Estimates for ideal, clean interfaces

rhombohedral Bi2Se3(0001)/orthorhombic BaCu2Se2(100) / ML-estimated r²SCAN+rVV10 / work of separation: 0.54 J/m²
rhombohedral Bi(01-12)/tetragonal ZrH2(112) / ML-estimated r²SCAN+rVV10 / work of separation: 1.55 J/m²